Surrogate-model predictions (not calculations)

We ran ML-r2SCAN meta-GGA on Al4InC3 (P63/mmc) and found that its mean interband ε2 from 800 to 2500 nm is 8.0.